# Estimates from a network trained on simulations for real and hypothetical materials (not simulated directly)

crystal & space group & method & stiffness coefficient c66 [GPa] \\
\hline
Nd7MnFe7BiO25 & Pbcm & ML-r2SCAN+U & 79.5 \\
Sr3GeSe4 & Pmn21 & ML-r2SCAN+rVV10 and r2SCAN & 20.0 \\
CeNbO4 & C2/c & ML-r2SCAN+U & 36.5 \\
Y2Mg2Os4B & I4/mmm & ML-DFT (r2SCAN) & 50.7 \\
K5Cl7 & P-1 & ML-DFT (r2SCAN) & 10.1 \\
MgGa3Te3P3 & P-1 & ML-DFT (r2SCAN) & 26.9 \\
Th4MgSc8NiPt6 & P4/mmm & ML-DFT (r2SCAN) & 36.4 \\
Cd2TiO4 & Imma & ML-DFT (r2SCAN) & 20.5 \\